A fitted model's guesses for real and hypothetical materials.

ML-r2SCAN+U predicts that AuCuF4 (I4/mcm) has a root-mean-square Fermi velocity of 0.95 ×10⁵ m/s.
ML-r²SCAN predicts that NiSi3Sr2 (Fmmm) has a root-mean-square Fermi velocity of 4.17 ×10⁵ m/s.
ML-r²SCAN gives Zn3Si6Ge2Au7 (Immm) a root-mean-square Fermi velocity of 7.40 ×10⁵ m/s.
ML-r²SCAN predicts that Sr12Zr2Ge3Sb4 (R3m) has a root-mean-square Fermi velocity of 1.99 ×10⁵ m/s.